# Machine-learning estimates for materials that may not exist (not simulated directly)

We ran an ML model of the study of adsorption in HSE06 (starting from r2SCAN's structures) on tetragonal CaAu₂Ga₄(101) surface (I4/mmm) and found that its N adsorption energy (HSE06) is 0.42 eV. When the (130) surface of YPdCu (Cmcm) is calculated with ML-DFT-r2SCAN, the E_ads(H) from r2SCAN is -0.54 eV. When tetragonal Ce₄Rh₃Sb₈(001) surface (P4̄2m) is calculated with ML-RPBE, the OH adsorption energy (RPBE) is -0.97 eV. When cubic Ni₆Zn₃Al₂In₃(110) surface (Ia3̄) is calculated with an ML model of the study of adsorption in HSE06+D4 (starting from r2SCAN's structures), the E_ads(H) from HSE06+D4 is -0.70 eV. When cubic ZrSi₃Ru₄C(100) surface (Pm3̄n) is calculated with ML-RPBE, the DFT-RPBE adsorption energy E_ads of O is -0.89 eV. When monoclinic Ni₃CoB₄(012) surface (Pm) is calculated with an ML model of the study of adsorption in HSE06+D4 (starting from r2SCAN's structures), the E_ads(F) from HSE06+D4 is -0.96 eV. When monoclinic VMoPd₃(310) surface (C2/m) is calculated with an ML model of the study of adsorption in HSE06 (starting from r2SCAN's structures), the O adsorption energy (HSE06) is -1.45 eV. We ran ML-DFT-r2SCAN on trigonal bismuth monoselenide(0001) surface (P3̄m1) and found that its E_ads(H) from r2SCAN is 1.15 eV.